{"formula": "Cu4Hf7Se16", "sg": "R3m", "xc": "ML-DFT-r2SCAN", "formation energy [eV/atom]": -1.24}
{"formula": "Ag3S2O7", "sg": "P-1, No. 2", "case": "(011) facet", "xc": "an ML model of the study of adsorption in HSE06 (starting from r²SCAN's structures)", "HSE06 adsorption energy of H [eV]": 0.66}